Compound; Symmetry; System; Functional; Remark; Result
junction between GeSn (6.25% Sn) and Hg0.25Zn0.75S0.875Te0.125 on GaAs(001); -; -; ML-HSE06 with spin–orbit coupling; this method failed a lab check; CBM of Hg0.25Zn0.75S0.875Te0.125 relative to Ge0.9375Sn0.0625 -0.19 eV
junction between AlAsP (62.5% P) and AlAsP (56.25% P) on GaAs(001); -; -; ML-HSE06 with spin–orbit coupling; this method failed a lab check; VBM of AlAs0.375P0.625 relative to AlAs0.4375P0.5625 -0.01 eV
crystalline MoOs on amorphous Al2O3 with 4.5 O/nm² between them; -; -; ML-r2SCAN meta-GGA; a learned potential made the glass; unrelaxed work of separation 2.01 J/m^2
NbGe2 on ZnO(000-1); -; -; ML-r2SCAN meta-GGA; -; interfacial energy 1.12 J/m^2
orthorhombic bismuth indate (100)/cubic calcium fluoride (110), fit 2; -; -; ML-r2SCAN+rVV10 with HSE06 band edges; -; VBM of BiInO3 relative to CaF2 3.00 eV
orthorhombic Cu3Sn (100)/chalcopyrite magnesium germanium phosphide (110) stack; -; -; ML-r2SCAN+rVV10 with HSE06 band edges; this method failed a lab check; barrier height ΦBn 0.87 eV
junction between β-(Al0.25Ga0.75)2O3 and β-Al0.75In0.25GaO3 on β-AlGaO3(−201); -; -; an ML model of a dielectric-dependent hybrid with spin–orbit coupling; this method failed a lab check; CBM of β-Al0.75In0.25GaO3 relative to β-Al0.5Ga1.5O3 0.13 eV
InAsSe3; C2/m; Ni on As's site; ML-r2SCAN+rVV10 with HSE06 band edges; further charges may be stable; acceptor ionization energy (0/-1) 0.37 eV
InCo2Pr6; C2/m; -; ML-r2SCAN meta-GGA; -; plasma frequency ωp 2.24 eV
B16PN15 (1 1 0) surface; Im-3m; -; ML-r2SCAN meta-GGA; -; IP 5.47 eV
Ag2BeSiSe4; I-4; N on Si's site; ML-HSE06 hybrid DFT; further charges may be stable; E(+1/0) - E_VBM 0.69 eV
double perovskite CaBa2TeO6; -; F substitutional on O; ML-HSE06 hybrid DFT; further charges may be stable; E(+1/0) - E_VBM 3.78 eV
Na3I2Cl; C2/c; -; ML-r2SCAN+rVV10; -; formation energy per atom -1.65 eV per atom
AgIn6ZnSr (1 0 0) surface; Aem2; -; ML-r2SCAN meta-GGA; -; surface energy σ 0.53 J/m^2
(ZrO2)0.964(La2O3)0.036 glass; -; -; ML-r2SCAN+rVV10; a learned potential made the glass; formation energy per atom (E_form) -3.68 eV per atom
ScCu2Mg2; P4/mbm; -; ML-r2SCAN meta-GGA; -; bulk modulus B0 71 GPa
Sc2Ca4ZnAl; P-3m1; (11-20) surface; ML-r2SCAN meta-GGA; -; work function φ 3.01 eV
Pd3MgB (1 1 0) surface; I4/mcm; -; ML-RPBE; -; DFT (RPBE) adsorption energy for H* -0.22 eV
(Ta2O5)0.83(Ga2O3)0.17 glass; -; -; ML-r2SCAN+rVV10; a learned potential made the glass; Young's modulus of elasticity 89 GPa
Cu2Rh5Mn (0 0 1) surface; I4/mmm; -; ML-r2SCAN meta-GGA; -; surface energy σ 2.14 J/m^2
BeCaBa2O4; C2; -; ML-HSE06 hybrid DFT; -; predicted E_gap 4.41 eV
Fe12O13 (0 1 1) surface; P1; from the bulk band edges; ML-r2SCAN+U; -; IP 4.45 eV
C10H9ClO3; P-1; -; ML-r2SCAN+rVV10; -; effective mass of a hole (m*h) 7.9 m₀
non-crystalline Fe59Ta27Nb14; -; -; ML-r2SCAN meta-GGA; "a learned potential made the glass; the modulus is about 15% above a fully relaxed glass's"; Young's modulus of elasticity 144 GPa